Surrogate-model predictions

I4/mmm Mn2Au(110) on Cmcm SrSn(001) / ML-r2SCAN+rVV10 / interface separation energy 1.41 J/m^2